Estimated by a model fitted to DFT

At the estimated r2SCAN+rVV10 level, P42/mnm TaO2(100) on P2/c MgWO4(110) (remark: this method failed a lab check: work of separation) shows an interfacial work of separation of 1.47 J m-2.
At the estimated r2SCAN+rVV10 level, palladium (100) grown on lithium (100) shows an interfacial work of separation of 3.3 J m-2.
According to estimated r2SCAN+rVV10, titanium (10-10) grown on tantalum diantimonide (10-1) has an interfacial work of separation of 3.07 J m-2.
According to estimated r2SCAN+rVV10, a ruthenium (0001) coating on yttrium monosilicide (111) (CrB type) (remark: this method has passed no lab check, and failed one on pairs that react) has an interfacial work of separation of 3.56 J m-2.
At the estimated r2SCAN+rVV10 level, Pm-3m HoTl(111) on P6/mmm YCu5(11-21) shows an interfacial work of separation of 2.56 J m-2.
According to estimated r2SCAN+rVV10, β-Co (100) grown on Ni3Sn4 (20-1) has an interfacial work of separation of 2.97 J m-2.
At the estimated r2SCAN+rVV10 level, magnesium (0001) grown on tantalum dioxide (110) shows an interfacial work of separation of 1.6 J m-2.
At the estimated r2SCAN+rVV10 level, diplatinum silicide (101) grown on yttrium monosilicide (111) shows an interfacial work of separation of 2.93 J m-2.
According to estimated r2SCAN+rVV10, osmium (0001) grown on lanthanum gallate (110) (remark: this method failed a lab check: work of separation) has an interfacial work of separation of 1.66 J m-2.
According to estimated r2SCAN+rVV10, Nb5Se4 (100) grown on tantalum pentoxide (111) (remark: this method failed a lab check: work of separation) has an interfacial work of separation of 0.44 J m-2.
According to estimated r2SCAN+rVV10, ScPt (110) grown on thorium oxytelluride (001) (remark: this method failed a lab check: work of separation) has an interfacial work of separation of 0.84 J m-2.
According to estimated r2SCAN+rVV10, C2/m TaTe2(20-1) on Pm-3m Cu3Au(100) has an interfacial work of separation of 1.43 J m-2.
According to estimated r2SCAN+rVV10, tantalum (110) grown on calcium oxide (100) (remark: this method failed a lab check: work of separation) has an interfacial work of separation of 1.34 J m-2.
At the estimated r2SCAN+rVV10 level, P63/mmc Tc(0001) on I41/amd Zr9S2(001) shows an interfacial work of separation of 4.16 J m-2.
At the estimated r2SCAN+rVV10 level, technetium (0001) grown on Ir3Si (101) shows an interfacial work of separation of 5.48 J m-2.
According to estimated r2SCAN+rVV10, lead selenide (110) grown on RbNdSe2 (10-14) has an interfacial work of separation of 0.49 J m-2.
At the estimated r2SCAN+rVV10 level, boron phosphide (110) grown on xenon (100) shows an interfacial work of separation of 0.16 J m-2.
According to estimated r2SCAN+rVV10, dinickel boride (110) grown on Ti5Te4 (100) has an interfacial work of separation of 1.64 J m-2.
At the estimated r2SCAN+rVV10 level, Co2MnSn (110) grown on scandium digermanide (010) shows an interfacial work of separation of 2.81 J m-2.
According to estimated r2SCAN+rVV10, yttrium platinum antimonide (110) grown on cesium lead fluoride (110) has an interfacial work of separation of 1.17 J m-2.
According to estimated r2SCAN+rVV10, Pm-3m HoTl(110) on Pm-3m NbIr3(100) has an interfacial work of separation of 4.23 J m-2.
According to estimated r2SCAN+rVV10, Nb2Se (100) grown on dititanium oxide (01-11) has an interfacial work of separation of 2.41 J m-2.
At the estimated r2SCAN+rVV10 level, rhodium (100) grown on pentavanadium trisilicide (110) shows an interfacial work of separation of 5.75 J m-2.
At the estimated r2SCAN+rVV10 level, thallium (0001) grown on LuRh2 (111) shows an interfacial work of separation of 2.28 J m-2.
At the estimated r2SCAN+rVV10 level, P4/mmm TiAl(001) on Cmc21 Si2N2O(100) (remark: this method failed a lab check: work of separation) shows an interfacial work of separation of 3.84 J m-2.
According to estimated r2SCAN+rVV10, niobium pentoxide (100) grown on tungsten disulfide (0001) has an interfacial work of separation of 0.38 J m-2.
At the estimated r2SCAN+rVV10 level, a strontium (001) coating on BaO-ended barium titanate (001) (cubic perovskite type) (remark: this method failed a lab check: a work of adhesion's change between two substrates) shows an interfacial work of separation of 0.42 J m-2.
At the estimated r2SCAN+rVV10 level, potassium bromide (100) grown on zinc fluoride (110) shows an interfacial work of separation of 0.39 J m-2.
According to estimated r2SCAN+rVV10, Pnma TiSi(110) on P4132 Ta3Al2C(100) has an interfacial work of separation of 3.54 J m-2.
According to estimated r2SCAN+rVV10, Fm-3m TbN(100) on R-3c Fe2O3(0001) has an interfacial work of separation of 2.29 J m-2.
At the estimated r2SCAN+rVV10 level, RbSmSe2 (0001) grown on copper indium telluride (110) shows an interfacial work of separation of 0.28 J m-2.
According to estimated r2SCAN+rVV10, P-3m1 ZrSe2(0001) on P63/mmc InGaO3(10-12) has an interfacial work of separation of 0.31 J m-2.